Estimates from a network trained on simulations for known or invented materials (not calculations):

When an OsAl₂(001) (I4/mmm)/CuInSe₂(110) (I4̄2d) stack is calculated with ML-r2SCAN+rVV10 with HSE06 band edges, the band offset VBM(OsAl₂) − VBM(CuInSe₂) is 0.06 eV.

When a BaCu₂O₂(001) (I4₁/amd)/Ag₂ZnSnS₄(001) (I4̄2m) stack is calculated with ML-r2SCAN+rVV10 with HSE06 band edges, the band offset VBM(BaCu₂O₂) − VBM(Ag₂ZnSnS₄) is 0.28 eV.